Approximate values from a learned model (not simulated directly)

1. Sr2MgSi2O7 (P-421m): ML-r2SCAN meta-GGA largest piezoelectric shear constant d 2.26 pC/N